Neural-network predictions for real and hypothetical materials:

## Sr0.56Ga0.38In0.06O1.22 glass
ML-r²SCAN+rVV10 results
remark: a learned potential made the glass
energy of formation from the elements: -2.62 eV atom⁻¹

## Ca0.97Al0.03O1.01 glass
ML-r²SCAN+rVV10 results
remark: a learned potential made the glass
energy of formation from the elements: -2.95 eV atom⁻¹

## silicon-nitrogen-hydrogen glass (63 at.% Si, 4 at.% N and 33 at.% H, density 2.088 g/cm³)
ML-r²SCAN+rVV10 results
remark: a learned potential made the glass
energy of formation from the elements: 0.13 eV atom⁻¹

## amorphous Te oxynitride with 83% N
ML-r²SCAN+rVV10 results
remark: a learned potential made the glass
energy of formation from the elements: -0.10 eV atom⁻¹

## S0.5Ge0.2Se0.18Te0.12 glass
ML-r²SCAN+rVV10 results
remark: a learned potential made the glass
energy of formation from the elements: -0.12 eV atom⁻¹

## amorphous Sb92Mg8 oxide
ML-r²SCAN+rVV10 results
remark: a learned potential made the glass
energy of formation from the elements: -1.53 eV atom⁻¹

## hafnium scandium aluminum oxynitride glass (Hf0.71Sc0.2Al0.09O1.067N0.525)
ML-r²SCAN+rVV10 results
remark: a learned potential made the glass
energy of formation from the elements: -3.02 eV atom⁻¹

## S0.55Ge0.2Te0.14In0.11 glass
ML-r²SCAN+rVV10 results
remark: a learned potential made the glass
energy of formation from the elements: -0.29 eV atom⁻¹

## amorphous Ti26H34Si21N19 at 1.851 g/cm³
ML-r²SCAN+rVV10 results
remark: a learned potential made the glass
energy of formation from the elements: -0.64 eV atom⁻¹

## Te0.41Se0.32As0.27 glass
ML-r²SCAN+rVV10 results
remark: a learned potential made the glass
energy of formation from the elements: 0.06 eV atom⁻¹

## Lu0.72Fe0.26Al0.02 glass
ML-r2SCAN results
remark: a learned potential made the glass
energy of formation from the elements: 0.04 eV atom⁻¹

## Zr0.43As0.26Se0.17S0.14 glass
ML-r²SCAN+rVV10 results
remark: a learned potential made the glass
energy of formation from the elements: -1.17 eV atom⁻¹

## Nb0.73Sn0.22Zn0.05O2.31 glass
ML-r²SCAN+rVV10 results
remark: a learned potential made the glass
energy of formation from the elements: -2.60 eV atom⁻¹

## amorphous Ge51Si42Al7 oxide
ML-r²SCAN+rVV10 results
remark: a learned potential made the glass
energy of formation from the elements: -2.33 eV atom⁻¹

## Bi0.49Y0.34Zr0.17O1.58 glass
ML-r²SCAN+rVV10 results
remark: a learned potential made the glass
energy of formation from the elements: -2.61 eV atom⁻¹

## As0.48Se0.28S0.24 glass
ML-r²SCAN+rVV10 results
remark: a learned potential made the glass
energy of formation from the elements: -0.03 eV atom⁻¹

## Fe0.55B0.34Ge0.11 glass
ML-r2SCAN results
remark: a learned potential made the glass
energy of formation from the elements: 0.04 eV atom⁻¹

## amorphous Co47Hf28Ga25 oxide
ML-r²SCAN+rVV10 results
remark: a learned potential made the glass
energy of formation from the elements: -2.51 eV atom⁻¹

## Co0.8B0.11Ta0.09 glass
ML-r2SCAN results
remark: a learned potential made the glass
energy of formation from the elements: 0.05 eV atom⁻¹

## amorphous Ge35S26Se29Y10
ML-r²SCAN+rVV10 results
remark: a learned potential made the glass
energy of formation from the elements: -0.47 eV atom⁻¹

## Se0.53Ge0.25As0.22 glass
ML-r²SCAN+rVV10 results
remark: a learned potential made the glass
energy of formation from the elements: -0.11 eV atom⁻¹

## In0.63Al0.14Zn0.11W0.12O1.63 glass
ML-r²SCAN+rVV10 results
remark: a learned potential made the glass
energy of formation from the elements: -2.04 eV atom⁻¹

## amorphous Fe71P21Mg8
ML-r2SCAN results
remark: a learned potential made the glass
energy of formation from the elements: -0.15 eV atom⁻¹

## amorphous Si49Al35La16 oxynitride with 32% N
ML-r²SCAN+rVV10 results
remark: a learned potential made the glass
energy of formation from the elements: -2.54 eV atom⁻¹